CeO2 [Pbca], Nb on Ce's site by ML-HSE06 (remark: further charges may be stable) => (0/1+) defect level above the top of the valence band 2.95 eV
cubic Si (111)/palmierite-type Sr3V2O8 (0001) interface by ML-r²SCAN+rVV10 with HSE06 band edges => valence band discontinuity ΔEv (positive if higher in the film) 2.14 eV
NbVSiO5 [C2/c] by ML-r²SCAN+U => predicted band gap 0.44 eV
SrLu3AlSiO9 [P21/c], (110) surface by an ML model of the study of adsorption in HSE06+D4 (starting from r²SCAN's structures) => fluorine adsorption energy E_ads at the HSE06-D4 level -0.53 eV
CaO5Te2 [P2_1/c, monoclinic] by ML-r2SCAN => compression modulus 29.6 GPa
Ac2Ag2SSe3 [C2, monoclinic] by ML-r²SCAN, without spin-orbit coupling, over all directions => CBM effective mass 0.31 m0
TiO2 (100) (P4_2/mnm) covered by tetragonal SrTiN2 (001) by ML-r²SCAN+rVV10 (remark: this method failed a lab check) => interfacial work of separation 0.70 J/m²
Eu4Ir [I4_1/amd, tetragonal] by ML-r2SCAN => free-carrier plasma frequency 1.59 eV
Mg2Rh3Si [Cmmm] by ML-r2SCAN => free-carrier plasma frequency 4.84 eV
O3PbRh [Cmcm, orthorhombic], pair of Pb_Rh and Rh_Pb antisite defects, charge: 0 by ML-r2SCAN => total energy change on exchanging the positions of two nearby atoms 2.47 eV
Sn [Fd-3m], dilute Hf solute by ML-r2SCAN => solution energy relative to the elemental solute 2.01 eV
LaCoTeO6 [P-31c] by ML-HSE06 => optical dielectric constant 3.98
amorphous Si89Pb11 oxide by ML-r2SCAN (remark: a learned potential made the glass) => static dielectric constant 4.93
Ba3GeO5 [P-3, trigonal], point defect v_O^0, O-rich regime by ML-r2SCAN => E_f 3.93 eV
orthorhombic LaYO3 (100) covered by hexagonal Mg (10-10), lattice match 2 by ML-r²SCAN+rVV10 (remark: this method failed a lab check) => interfacial work of separation 1.09 J/m²
Sr21B6N20 [P1] by ML-HSE06 => optical dielectric constant 4.54
(10-11) Cl6EuMg2 surface [P-31m, trigonal] by ML-r²SCAN+rVV10 => valence band maximum below the vacuum level 4.03 eV
interface between Cu (001) and La2O3 (0001) (A-type sesquioxide type) by ML-r²SCAN+rVV10 with HSE06 band edges => Schottky barrier to the conduction band 2.04 eV
Re3TcC2 [P63/mmc], (10-10) surface by ML-r2SCAN => work function Φ 5.03 eV
Al3Sc [P6_3/mmc, hexagonal], Al vacancy hopping, path: the easiest by ML-r²SCAN on a learned potential's paths => migration barrier Em 0.86 eV
Li3P7 [P2_12_12_1, orthorhombic] by ML-r2SCAN => compression modulus 25.0 GPa
Sr12Ag6Al [Im-3] by ML-r2SCAN => free-carrier plasma frequency 1.79 eV
Cl18Mo2Na2NpPu [P4/mmm, tetragonal] by ML-r²SCAN+U => predicted band gap 0.73 eV
As3KSi3 [Pbam, orthorhombic] by ML-r²SCAN and HSE06 => static dielectric constant κ 9.8